Calculated results with some random noise added

[approximate HSE06] litharge-type SnO, single O vacancy immediately neighbouring one K atom in place of a host Sn atom (remark: at or just beyond a band edge in HSE06): +1/-1 transition level relative to the CBM (downward) = 0.14 eV